Neural-network predictions for possibly hypothetical materials (not simulated directly).

[ML-r2SCAN] monoclinic Cd2Se3S [P2_1, monoclinic], neutral vacant S site (Va_S), μ_S at the S-rich limit: change in net magnetic moment = -0.01 μ_B
[ML-r2SCAN] hexagonal Ba10TmTa6TlSb2 [P6_3/mcm, hexagonal]: maximum plasma energy ħω_p = 1.93 eV
[ML-r2SCAN+rVV10] monoclinic RbK3Hf2Te6 [C2/m, monoclinic]: cohesive energy of the solid = 3.82 eV atom⁻¹
[ML-r2SCAN+rVV10] rhombohedral Y8Nb2InFe2Bi3Te8 [R3m, rhombohedral]: ΔEf with SOC = -1.04 eV atom⁻¹
[ML-r2SCAN+rVV10 shifted to the HSE06 gap] triclinic C7H17PO7S [P-1, triclinic]: direct absorption onset at α = 1 μm⁻¹ = 7.38 eV
[ML-r2SCAN] monoclinic Rb2Ti8Ge9Ru13Rh [Pm, monoclinic]: Fermi-level spin polarization magnitude = 4.4 %
[ML-r2SCAN] HoGa4Ir2Ru14 [P1]: total solar absorptance of an opaque surface = 31.2 %
[ML-r2SCAN] monoclinic CaMn2AlGaN4 [C2/c, monoclinic]: shear wave velocity = 3.98 km s⁻¹